{"compound": "NaKSb2O4", "space_group": "C2, no. 5", "method": "ML-r2SCAN+SOC", "band gap Eg including spin-orbit coupling (r2SCAN) [eV]": 2.33}
{"compound": "indium gallium phosphide (InGaP2)", "space_group": "R3m, no. 160", "system": "hydrogen interstitial defect, in the growth that favours it most", "method": "ML-r2SCAN with HSE06 band edges", "remark": "further charges may be stable", "defect formation energy of the +1 charge state for EF at the valence band edge [eV]": 0.92}
{"compound": "strontium manganese tin oxide (Sr4Mn2SnO10)", "space_group": "Cmce, no. 64", "method": "ML-r2SCAN+U", "largest on-site spin moment (sphere-integrated) [μB]": 2.48}
{"compound": "Cs2VAg2PdSe9", "space_group": "P-1, no. 2", "method": "ML-r2SCAN+rVV10 shifted to the HSE06 gap", "n at 589 nm": 3.11}